- crystalline Ti3V on amorphous Al2O3 with 7 O/nm² between them: ML-r²SCAN (remark: a learned potential made the glass; this method failed a lab check) effective work function (EWF) 3.62 eV
- NiCuMg<sub>7</sub>O<sub>9</sub> [Fmm2, no. 42]: ML-r²SCAN bulk modulus B<sub>0</sub> 169 GPa
- tetragonal Bi<sub>2</sub>O<sub>2</sub>Se(103) with a hexagonal LaGa<sub>2</sub>(10-12) overlayer: ML-r2SCAN+rVV10 with HSE06 band edges (remark: this method failed a lab check) barrier height Φ<sub>Bn</sub> -0.60 eV
- Sb2O5 [Pnma], (001) surface, from the bulk band edges: ML-r²SCAN E<sub>vac</sub> − E<sub>VBM</sub> 8.83 eV
- (010) Sc<sub>4</sub>SbTe<sub>3</sub> surface [Cmmm, no. 65]: ML-r2SCAN+rVV10 workfunction 3.40 eV
- MgRuAl2O6 [Pna21], (100) surface: ML-r²SCAN E<sub>vac</sub> − E<sub>VBM</sub> 4.67 eV
- a-Al<sub>2</sub>O<sub>3</sub> covered by crystalline InTaC<sub>2</sub>, with 2 O/nm² at the interface: ML-r²SCAN (remark: a learned potential made the glass; this method failed a lab check) effective work function (EWF) 4.08 eV
- Al<sub>0.875</sub>Ga<sub>0.125</sub>P<sub>0.6875</sub>Sb<sub>0.3125</sub>/AlP heterojunction (substrate: GaAs(001)): ML-HSE06 + spin-orbit coupling (remark: this method failed a lab check) conduction band lineup (AlP measured from Al<sub>0.875</sub>Ga<sub>0.125</sub>P<sub>0.6875</sub>Sb<sub>0.3125</sub>) -0.36 eV